Approximate values: calculated results with some random noise added.

For reference, the approximate HSE06 hybrid DFT binding energy of the complex (positive = bound) for neutral pair from neutral constituents for a complex of Cl incorporated on the S sublattice and O incorporated on the S sublattice in 2H-tungsten disulfide is about 0.1 eV.
Applied to a Σ9(221) grain boundary in Cu with C in hole 1 and O for its roomy atom and S for its tight atom, approximate r2SCAN (VASP, on a learned potential's structure, cutoff ev: 450, mesh ang: 32) gives the ΔE_seg per defect as about -0.4 eV.
The approximate HSE06+SOC prediction for the conduction band offset ΔEc (positive if lower in GaN) of the GaN/AlGaN (Al content 25%) interface (substrate: ZnO(0001)) is 0.4 eV.
The approximate r2SCAN meta-GGA number for the 3D migration barrier of N migration by the interstitial mechanism in Ta (Im-3m, bcc) is about 1.31 eV.
The approximate HSE06+SOC number for the valence band offset ΔEv (positive if lower in InAs) of the In₀.₆₈₇₅Al₀.₂₅Ga₀.₀₆₂₅As/InAs interface (substrate: InAs(001)) is about -0.17 eV.
Applied to SiGe (110) with a BaWO₄ (001) overlayer, approximate r2SCAN+rVV10 with HSE06 band edges gives the valence band offset ΔEv (positive if lower in SiGe) as about -5.13 eV.
Q: What is the approximate HSE06 hybrid DFT binding energy of the complex (positive = bound) for Nᵢ[0] + Nᵢ[0] -> (Nᵢ–Nᵢ)[0] for a complex of interstitial N and interstitial N in AlN (aluminum nitride)? A: about 1.59 eV.
Within the approximate r2SCAN meta-GGA approximation, the transition level (3+/+) above Ev for Al on Zn's site next to a vacancy of O in InGaZnO4 (P2/m, an ordered alloy) takes the value about 1.53 eV.
The predicted activation energy for diffusion (Ea) for diffusion of the Sn_Ni-V_Ni complex in Ni (nickel), using approximate r2SCAN meta-GGA, is about 2.43 eV.
The table lists the approximate HSE06 hybrid DFT binding energy of the complex (positive = bound) for neutral pair from neutral constituents for a complex of As incorporated on the Si sublattice and C incorporated on the Si sublattice in low quartz (silica) as 0.7 eV.
Next is a complex of Si incorporated on the Hf sublattice and Ta incorporated on the Hf sublattice in ordered Hf₀.₅Zr₀.₅O₂ (Pc, alloy with ordered site occupancy), where approximate HSE06 hybrid DFT puts the metastable donor level (+/0) below Ec at 0.85 eV.
The predicted transition level (2+/0) above Ev for a complex of Ge incorporated on the Al sublattice and Hf incorporated on the Al sublattice in alpha-alumina, using approximate PBE0, is 5.32 eV.
